Task: estimate the ML-r2SCAN with HSE06 band edges result for Nb4N5 on InGaAs2(110) (remark: this method failed a lab check).
Answer: electron barrier 0.0 eV

Task: estimate the ML-r2SCAN with HSE06 band edges result for YCu2 on top of silicon(001), with Pt segregation (remark: this method failed a lab check).
Answer: electron barrier 0.3 eV

Task: estimate the ML-DFT (r2SCAN) result for rhombohedral CaSc3(BO3)4 (R32).
Answer: formation energy -3.1 eV/atom

Task: estimate the ML-DFT (r2SCAN) result for amorphous O77Ta20Sr3 oxynitride with 36% N (remark: a learned potential made the glass).
Answer: formation energy -2.3 eV/atom

Q: What does ML-DFT (PBEsol) give for monoclinic Ni8Pt2Zn (C2/m)?
A: The formation energy is -0.1 eV/atom.

Q: What does ML-DFT (r2SCAN) give for tetragonal Zn2AlAsN4 (I-42m)?
A: The predicted band gap is 2.2 eV.

Task: estimate the ML-r2SCAN+rVV10 with HSE06 band edges result for the orthorhombic LaAsTe(001)/monoclinic SrBiO3(010) heterointerface.
Answer: valence offset (film less substrate) 0.9 eV

Q: What does an ML model of the study of a defect (r2SCAN, against HSE06's band edges) give for a H_i center in tetragonal ScZnAsO (P4/nmm) (remark: further charges may be stable)?
A: The defect's formation energy in mid-gap, under the growth that favours it is 1.5 eV.

Task: estimate the ML model of a dielectric-dependent hybrid+SOC result for the junction between β-(AlxIn1−x)2O3 (x = 0.75) and β-AlxIn1−xGaO3 (x = 0.75), (010) orientation, at the in-plane lattice constant of β-Al0.25Ga1.75O3 (remark: this method failed a lab check).
Answer: electron barrier from the first layer into the second -0.3 eV

Q: What does ML-r2SCAN+rVV10 with HSE06 band edges give for R-3c AlF3(11-20) on Fd-3m C(111)?
A: The valence offset (film less substrate) is -4.9 eV.

Task: estimate the ML-r2SCAN with HSE06's shift result for Si19.3P10B7.8O38.4N24.5 glass (remark: a learned potential made the glass; this method failed a lab check).
Answer: predicted Tauc gap 5.3 eV

Task: estimate the ML-r2SCANh result for trigonal Na2Mg3Nb2MoN8 (P3).
Answer: electronic permittivity 5.3

Task: estimate the ML-r2SCAN+rVV10 result for Na5AlCdO5 (Pm).
Answer: bulk modulus 68 GPa

Task: estimate the ML-DFT (r2SCAN) result for monoclinic MnRuP4 (P2/m).
Answer: shear modulus 149 GPa

Q: What does ML-r2SCAN+rVV10 give for monoclinic Zr6Nb3Cu2Te28 (C2/m)?
A: The formation energy is -0.6 eV/atom.

Q: What does ML-DFT (r2SCAN) give for amorphous SiO2/HfO2 with an oxide layer of 75% P and 25% Mo (remark: a learned potential made the glass; this method failed a lab check; the HfO2 is largely crystalline)?
A: The threshold shift is -0.46 V.

Q: What does ML-DFT (r2SCAN) give for GaNp4Se3 (Pm-3m)?
A: The predicted band gap is 0.0 eV.

Task: estimate the ML-DFT (r2SCAN) result for SrNiGa2 (R-3m).
Answer: predicted band gap 0.0 eV

Q: What does ML-DFT (r2SCAN) give for the (110) surface of orthorhombic Cu2ZnO3 (Imma)?
A: The surface energy is 1.0 J/m2.

Q: What does ML-r2SCAN+rVV10 give for cubic zinc sulfide (111)A with a cubic molybdenum(111) overlayer (remark: this method failed a lab check)?
A: The work of separation is 2.3 J/m².

Q: What does ML-DFT (r2SCAN) give for amorphous H71C29 (2.050 g/cc) (remark: a learned potential made the glass)?
A: The static dielectric constant is 5.1.

Task: estimate the ML-DFT (r2SCAN) result for triclinic Y6Zn5Ga8Cu2 (P-1).
Answer: plasma frequency 3.1 eV

Task: estimate the ML-DFT (r2SCAN) result for amorphous Ta41Mo37Co22 (at.%) (remark: a learned potential made the glass).
Answer: formation energy 0.2 eV/atom

Q: What does an ML model of a dielectric-dependent hybrid+SOC give for La0.5Bi0.5ScO3/LaScO3 on Ba0.5Sr0.5TiO3(001) (remark: this method failed a lab check)?
A: The hole barrier from the first layer into the second is 0.9 eV.

Task: estimate the ML-hybrid DFT (HSE06) result for the (100) surface of tetragonal Ba3TiS5 (I4/mcm) (from the bulk band edges).
Answer: ionization potential 4.5 eV

Q: What does ML-PBEsol+SOC give for Y4Sb3Se (I-4m2)?
A: The resistivity at 300 K is 25 μΩ cm.

Task: estimate the ML-DFT (r2SCAN) result for monoclinic YV2Ge6Br6 (Cm).
Answer: plasma frequency 1.2 eV

Q: What does ML-r2SCAN+rVV10 give for the (30-1) surface of Zn2Si2As3P (C2)?
A: The surface energy is 1.0 J/m2.

Task: estimate the ML model of a learned potential result for amorphous 85.7SiO₂–8.6Al₂O₃–5.7Ta₂O₅ (mol%).
Answer: density 2.7 g/cm³

Task: estimate the ML-GW (G₀W₀@HSE06) result for KTaOCl4 (C2).
Answer: predicted band gap 5.7 eV

Task: estimate the ML-DFT (r2SCAN) result for monoclinic BaTc(PO4)2 (C2/m).
Answer: electron effective mass 12 m_e

Q: What does an ML model of a dielectric-dependent hybrid+SOC give for β-Al0.25Ga1.75O3/β-Ga2O3 on β-AlIn0.5Ga0.5O3(−201) (remark: this method failed a lab check)?
A: The hole barrier from the first layer into the second is 0.0 eV.